Machine-learning estimates, not calculations

We ran surrogate r²SCAN+rVV10 on Fd-3m NdMg2(111) on P-3m1 Hf2N2S(0001) (remark: this method failed a lab check: work of separation) and found that its work of separation is 2 J/m².
We ran surrogate r²SCAN+rVV10 on Mg(0001) on ZrMo2(110) and found that its work of separation is 2.47 J/m².
When Ag3Sn(100) on Mg4Nb2O9(0001) is calculated with surrogate r²SCAN+rVV10 (remark: this method failed a lab check: work of separation), the work of separation is 0.65 J/m².
We ran surrogate r²SCAN+rVV10 on WSi2(110) on Ta2AlC(0001) and found that its work of separation is 5.13 J/m².
We ran surrogate r²SCAN+rVV10 on Bi(0001) bonded to brookite-type TiO2(110) (remark: this method failed a lab check: a work of adhesion's change between two substrates) and found that its work of separation is 0.37 J/m².
When Cmcm Y3Ge4(001) on Pnma YCrO3(001) is calculated with surrogate r²SCAN+rVV10 (remark: this method failed a lab check: work of separation), the work of separation is 1.88 J/m².
We ran surrogate r²SCAN+rVV10 on ScSe(100) on Si(111) (remark: this method failed a lab check: work of separation) and found that its work of separation is 1.86 J/m².
We ran surrogate r²SCAN+rVV10 on Co(0001) bonded to LiF(110) (remark: this method failed a lab check: a work of adhesion's change between two substrates) and found that its work of separation is 0.59 J/m².